# Surrogate-model predictions for real and hypothetical materials (not calculations)

β-(Al0.75Ga0.25)2O3/β-Al0.75In0.5Ga0.75O3 heterojunction grown on β-Al0.5Ga1.5O3(001)
functional: an ML model of a dielectric-dependent hybrid + spin-orbit coupling
remark: this method failed a lab check
conduction band step from the first layer to the second layer: -1.32 eV

Ba0.5Pb0.5Hf0.75Ge0.25O3/potassium niobate heterojunction grown on KTa0.75Nb0.25O3(001)
functional: an ML model of a dielectric-dependent hybrid + spin-orbit coupling
remark: this method failed a lab check
conduction band step from the first layer to the second layer: -1.83 eV

lead zirconate/lanthanum scandate heterojunction grown on Ba0.5Pb0.5TiO3(001)
functional: an ML model of a dielectric-dependent hybrid + spin-orbit coupling
remark: this method failed a lab check
conduction band step from the first layer to the second layer: 2.18 eV

strontium hafnate/silver antimonate heterojunction grown on K0.5Ag0.5NbO3(001)
functional: an ML model of a dielectric-dependent hybrid + spin-orbit coupling
remark: this method failed a lab check
conduction band step from the first layer to the second layer: -4.04 eV

NaTaO3/KTa0.5Sb0.5O3 on LaAl0.5Ga0.5O3(001)
functional: an ML model of a dielectric-dependent hybrid + spin-orbit coupling
remark: this method failed a lab check
conduction band step from the first layer to the second layer: 0.82 eV

Ba0.5Pb0.5HfO3/LaScO3 on PbSnO3(001)
functional: an ML model of a dielectric-dependent hybrid + spin-orbit coupling
remark: this method failed a lab check
conduction band step from the first layer to the second layer: 1.51 eV

β-Al0.5In0.5GaO3/β-Al0.75Ga1.25O3 on β-Ga2O3(−201)
functional: an ML model of a dielectric-dependent hybrid + spin-orbit coupling
remark: this method failed a lab check
conduction band step from the first layer to the second layer: 0.48 eV

silver niobate/strontium titanate heterojunction grown on La0.5Bi0.5ScO3(001)
functional: an ML model of a dielectric-dependent hybrid + spin-orbit coupling
remark: this method failed a lab check
conduction band step from the first layer to the second layer: 0.60 eV

β-AlGaO3/β-(Al0.75In0.25)2O3 heterojunction grown on β-Al0.25Ga1.75O3(001)
functional: an ML model of a dielectric-dependent hybrid + spin-orbit coupling
remark: this method failed a lab check
conduction band step from the first layer to the second layer: -0.12 eV

β-Al1.25In0.25Ga0.5O3/β-(Al0.75Ga0.25)2O3 heterojunction grown on β-Ga2O3(001)
functional: an ML model of a dielectric-dependent hybrid + spin-orbit coupling
remark: this method failed a lab check
conduction band step from the first layer to the second layer: 0.60 eV

β-AlIn0.25Ga0.75O3/β-AlIn0.5Ga0.5O3 on β-AlIn0.25Ga0.75O3(010)
functional: an ML model of a dielectric-dependent hybrid + spin-orbit coupling
remark: this method failed a lab check
conduction band step from the first layer to the second layer: -0.61 eV

β-AlIn0.25Ga0.75O3/β-(Al0.75In0.25)2O3 heterojunction grown on β-Al1.5Ga0.5O3(−201)
functional: an ML model of a dielectric-dependent hybrid + spin-orbit coupling
remark: this method failed a lab check
conduction band step from the first layer to the second layer: 0.33 eV